# Neural-network predictions (not simulated directly)

[ML-r2SCAN] mercury in copper at 850 K: grain boundary segregation free energy = -0.51 eV
[ML-r2SCAN] cadmium in nickel at 900 K: grain boundary segregation free energy = -0.72 eV